# Values estimated by a neural network for known or invented materials

compound	symmetry	system	theory	result
Ba3Sr3Sb2S11	P42/mmc	-	ML-HSE06	predicted band gap 2.07 eV
Ni₁₁B₂Ir₃ (101̄0)	R3̄	-	ML-r²SCAN	vacuum work function 4.89 eV
elemental ruthenium (Ru)	P6₃/mmc	gallium dissolved at low concentration	ML-r²SCAN	ΔH_sol (elemental solute reference) -0.06 eV
Ir₁₇Nb₂₄Se₁₀	Cm	-	ML-r²SCAN	predicted band gap 0.00 eV